At the ML-r2SCAN shifted to the HSE06 gap level, Pr$_3$As$_5$O$_{12}$ (I$\bar{4}$3m) shows a linear absorption coefficient (direct transitions, 589 nm) of 0.0 per μm.

According to ML-r2SCAN+rVV10 shifted to the HSE06 gap, BaAu2SiS4 (I222) has a linear absorption coefficient (direct transitions, 589 nm) of 0.0 per μm.